Within ML-DFT-r2SCAN, amorphous S68Al32 oxynitride with 24% N (remark: a learned potential made the glass) is found to have an estimated E_gap (incl. tail states) of 3.37 eV. Ba4KO5 (space group Immm, orthorhombic) was studied in ML-r2SCAN+U+rVV10, where its estimated band gap E_g equals 0.00 eV. Within ML-r2SCAN with HSE06's shift, a-Si–Hf–Zr–O (22.3 at.% Si, 6 at.% Hf, 5 at.% Zr and 66.7 at.% O) (remark: a learned potential made the glass; this method failed a lab check) is found to have an estimated Tauc gap energy E_T of 5.92 eV. Within ML-r2SCAN+rVV10, CrP4Zn3 (space group C2/m, monoclinic) is found to have an estimated band gap E_g of 0.00 eV.